Machine-learning estimates, not calculations

- P42/mnm V8N(100) on P4/mmm PdHg(111): ML-r2SCAN+rVV10 W_sep 3.7 J m⁻²